ML estimates for materials that may not exist.

At the ML-r2SCAN+rVV10 level, Cu3Al(100) [Pmmn]/Ca3SiO(110) [Pnma] (remark: this method failed a lab check) shows a work of separation W_sep of 1.56 J/m^2.
According to ML-DFT (r2SCAN), Ba3 O4 Sr1 (No. 38) has a ΔHf of -2.78 eV atom⁻¹.